formula	space group	system	theory	γ_surf [J m-2]
La6Mg2Zn3Cr9	I212121	(102) surface	ML-r²SCAN	1.10
Zr4Nb3CrO12	I4/mcm	(101) surface	ML-r²SCAN	1.32
monoclinic Fr3O8OsSbY	P2_1	(010) surface plane	ML-r²SCAN	0.48
hexagonal C3CaGa	P6_3/mmc	(10-11) surface plane	ML-r²SCAN	0.93
tetragonal CuHfZr	P4/nmm	(110) surface plane	ML-r²SCAN	1.96
trigonal In2Mn6O9	P-31m	(10-11) surface plane	ML-r²SCAN	0.96
hexagonal Ag3CuIn2Th4	P6mm	(10-13) surface plane	ML-r²SCAN	1.23
Ba3Zr8Ga3Si10Ge	Cm	(010) surface	ML-r²SCAN	1.12
cubic Au2HfPa	Fm-3m	(110) surface plane	ML-r²SCAN+rVV10	1.62
rhombohedral RuTi2W3	R-3m	(10-17) surface plane	ML-r²SCAN	3.14
Ga2CS	P-4m2	(001) surface	ML-r²SCAN	1.16
rhombohedral Cs9Sb2SnTe9	R3	(12-32) surface plane	ML-r²SCAN+rVV10	0.24